Surrogate-model predictions

| formula | symmetry | system | functional | remark | result |
|---|---|---|---|---|---|
| bixbyite In2O3 | - | first-neighbour pair formed by Cl occupying one O site and Se on the O sublattice | ML-HSE06 | shallow levels aren't counted | ε(+3/+1) above the valence band maximum 1.09 eV |
| zircon, ZrSiO4 | - | Si monovacancy and Cl at an interstitial site on neighbouring sites | estimated HSE06 | shallow levels aren't counted | thermodynamic charge transition level (+1/0) from the valence band 1.67 eV |
| cubic Y2O3 | - | F atom occupying an O site next to substitutional Mg on the Y sublattice | ML-estimated HSE06 | shallow levels aren't counted | ε(+1/0) − E_V 0.62 eV |
| GaN | - | complex formed by a Sc atom occupying a Ga lattice site and vanadium in an interstitial position | estimated HSE06 | shallow levels aren't counted | (+2/+3) thermodynamic transition level above the valence band edge 1.19 eV |
| zinc-blende CdTe | - | La occupying one Cd site paired with one F atom in place of a host Te atom at nearest-neighbour distance | ML-predicted HSE06 | shallow levels aren't counted | transition level above valence band (+2/0) 1.04 eV |
| orthorhombic Si2N2O | - | 1NN complex of S on the N sublattice with the V_Si defect | surrogate HSE06 | shallow levels aren't counted | 0/-1 level relative to the VBM 2.57 eV |
| rock-salt MgO | - | nearest-neighbour configuration of In at a site normally held by Mg and N on the O sublattice | surrogate HSE06 | shallow levels aren't counted | transition level above valence band (+1/0) 1.6 eV |
| tetragonal SrTiO3 | I4/mcm | Ta_Sr substitutional defect next to a single Cd atom replacing Ti | estimated HSE06 | shallow levels aren't counted | ε(+3/+1) − E_V 0.68 eV |